Formula & Space group & Theory & Predicted band gap [eV] \\
\hline
Ba2AgU2Te6 & No. 12 & ML-r2SCAN+rVV10 & 0.00 \\